crystal; symmetry; method; B0 [GPa]
Cd₂TeO₅; P2₁/c, #14; ML-r2SCAN; 126
Ru₂LaGe₃; Cmcm, #63; ML-r2SCAN; 138
Ba15Ra5As8O8; C2; ML-r²SCAN+rVV10; 43
In₃Pt₂IrY₃; P2/m, #10; ML-r2SCAN; 107
Sr₄SiI₄; P4̄3n, #218; ML-r²SCAN+rVV10; 22
ZrCuAu; I4mm; ML-r2SCAN; 150
Ni₅K₄O₁₀; P1̄, #2; ML-r2SCAN; 77
Cu₂YAs₂O₄Se₂; C2/m, #12; ML-r2SCAN; 51